Estimates, from a fitted model

Columns: ML-estimated bulk modulus [GPa]; ML-estimated thermal conductivity k [W/(m K)]
Nd3PtC (neodymium platinum carbide): 78 3.1
CaIn3Sn3 intermetallic: 42.0 17
Sm2Ni6Ge3 (P-62m): 126 9
Ni2Ir2O7 (nickel iridium oxide): 205 8
H2PdS2Cl2O4 (Cmce): 13.7 2.3
La2ZnHg3GeTe9: 32.7 0.46
Cu3Cs intermetallic: 32.2 36
PrSb3Cr (No. 57): 82 7.3
Ir0.44Ru0.56 intermetallic: 327 90
V2CdTe (vanadium cadmium telluride) (No. 194): 82 4.3
SrCr2C (strontium chromium carbide): 96 7.6
Sn3N (tin nitride): 55 14
SrSbO2Cl: 47.7 1.5
CaCu2F7Na: 56 1.8
Ga2BeS4 (gallium beryllium sulfide): 62 5.8
Al4SiO4: 114 7.2
Mn4Tl2O9 (manganese thallium oxide): 135 2.5
NiH2 (nickel hydride): 144 40
BeTiO3 (beryllium titanium oxide): 188 10
Fe1.8Mg0.2SiS4: 70 2.0
Ca4Ta2S9 (calcium tantalum sulfide): 50.1 1.5
Cr2GeO4: 133 3.6
CeGa5Ir intermetallic: 105 22
YMoO3 (yttrium molybdenum oxide): 172 5.2